* Er3Si5 on 3C-SiC(110): ML-r2SCAN with HSE06 band edges (remark: this method failed a lab check; 4f levels left out) n-type Schottky barrier height 0.54 eV
* monoclinic Ba3Pt2Si4 [Cm]: ML-DFT-r2SCAN ħω_p 2.87 eV
* amorphous Ca0.62Al0.27B0.11O0.534N0.437: ML-DFT-r2SCAN (remark: a learned potential made the glass) total dielectric constant (electronic + ionic) 13.0
* amorphous Ge48Ga8S33Te11: ML-DFT-HSE06 (remark: a learned potential made the glass) predicted bandgap energy with band tails omitted 1.69 eV